- BiVO₄ in Pnna: ML-r2SCAN meta-GGA (remark: without LO-TO splitting) highest zone-center phonon frequency 904 cm⁻¹
- La₃MoO₇ in Cmcm: ML-r2SCAN meta-GGA (remark: without LO-TO splitting) highest zone-center phonon frequency 741 cm⁻¹
- Mg₂Cd₂GeSe₅ in Cm: ML-r2SCAN+rVV10 (remark: without LO-TO splitting) highest zone-center phonon frequency 286 cm⁻¹
- SrLaAgSe₂S in Cmcm: ML-r2SCAN+rVV10 (remark: without LO-TO splitting) highest zone-center phonon frequency 240 cm⁻¹
- ZnNiSnO₄ in Imma: ML-r2SCAN+U (remark: without LO-TO splitting) highest zone-center phonon frequency 656 cm⁻¹
- KNaSr₃TePbF₁₄ in P-1: ML-r2SCAN meta-GGA (remark: without LO-TO splitting) highest zone-center phonon frequency 466 cm⁻¹
- Ba3SnP4 in Pnma: ML-r2SCAN+rVV10 (remark: without LO-TO splitting) highest zone-center phonon frequency 397 cm⁻¹
- BaSrGa₂Se₅ in P-1: ML-r2SCAN meta-GGA (remark: without LO-TO splitting) highest zone-center phonon frequency 293 cm⁻¹
- RbSrBO₃ in P2₁3: ML-r2SCAN meta-GGA (remark: without LO-TO splitting) highest zone-center phonon frequency 1311 cm⁻¹
- RbYZnTe₃ in Cmcm: ML-r2SCAN+rVV10 (remark: without LO-TO splitting) highest zone-center phonon frequency 199 cm⁻¹
- TlSmP₂ in R-3m: ML-r2SCAN+rVV10 (remark: without LO-TO splitting) highest zone-center phonon frequency 294 cm⁻¹
- BaCaCoF₆ in P-31c: ML-PBEsol+U (remark: without LO-TO splitting) highest zone-center phonon frequency 444 cm⁻¹
- MgZn₂SnP₂Se₂ in I-4: ML-r2SCAN+rVV10 (remark: without LO-TO splitting) highest zone-center phonon frequency 357 cm⁻¹
- GdO(OH) in Pnma: ML-r2SCAN meta-GGA (remark: without LO-TO splitting) highest zone-center phonon frequency 3704 cm⁻¹
- Ca₂Bi₂O₇ in Pnma: ML-r2SCAN+rVV10 (remark: without LO-TO splitting) highest zone-center phonon frequency 686 cm⁻¹
- CaVTeO₆ in P312: ML-r2SCAN meta-GGA (remark: without LO-TO splitting) highest zone-center phonon frequency 713 cm⁻¹